crystal & method & VBO (film relative to the substrate) [eV] \\
\hline
FeSi(100) deposited on BaTiF6(01-12), fit 3 & ML-r2SCAN+rVV10 with HSE06 band edges & 5.27 \\